# Machine-learning estimates for possibly hypothetical materials (not first-principles results)

Q: What does ML-DFT-r2SCAN give for crystalline YZrN$_2$ on an a-Al$_2$O$_3$ substrate, interfacial oxygen 7 nm⁻² (remark: a learned potential made the glass)?
A: The ideal work of separation with unrelaxed surfaces is 3.44 J/m².

Task: estimate the ML-DFT-HSE06 result for orthorhombic SrCo$_2$As$_2$O$_7$ (space group Pnma).
Answer: estimated band gap 4.28 eV

Q: What does ML-DFT-HSE06 give for orthorhombic Ba$_2$RhSb (space group Amm2)?
A: The estimated band gap is 0.00 eV.

Task: estimate the ML model of a learned potential result for amorphous Si$_{0.88}$Ta$_{0.06}$Sc$_{0.06}$O$_{1.02}$N$_{0.65}$.
Answer: mass per unit volume 3.08 g/cm3

Q: What does ML-DFT-r2SCAN give for hexagonal Fe$_{28}$Al$_5$S$_8$ (space group P6$_3$mc)?
A: The shear modulus G is 48.1 GPa.

Q: What does ML-DFT-r2SCAN give for Sr3Ge2Te6 (space group P-31c) (temperature: 300)?
A: The lattice contribution to the thermal conductivity at 300 K (directional average, single isotope per element, r2SCAN + BTE) is 1.14 W/m·K.

Q: What does ML-DFT-r2SCAN give for orthorhombic Ta$_2$W$_3$Fe (space group Cmmm)?
A: The E$_{form}$ is 0.02 eV/atom.

Task: estimate the ML-DFT-HSE06 result for the (10-11) face of rhombohedral Sc$_3$CrO$_6$ (space group R-3) (from the bulk band edges).
Answer: valence band maximum below the vacuum level 6.50 eV

Q: What does ML-r2SCAN+rVV10 give for tetragonal PbClF(001) on TiO$_2$(100) (P4$_2$/mnm) (remark: this method failed a lab check)?
A: The ideal work of separation (W$_{sep}$) is 0.28 J/m².

Q: What does ML-r2SCAN+rVV10 with HSE06 band edges give for orthorhombic SrSn(111)/orthorhombic La$_4$O$_4$Se$_3$(100) (remark: this method failed a lab check)?
A: The n-type barrier height is 0.43 eV.

Q: What does ML-r2SCANh give for LiAlS2 (space group P-4m2)?
A: The static dielectric constant κ is 6.28.

Task: estimate the ML-DFT-r2SCAN result for Te as a dilute alloying solute in hexagonal La (space group P6$_3$/mmc).
Answer: solution enthalpy referenced to the pure solute element -2.41 eV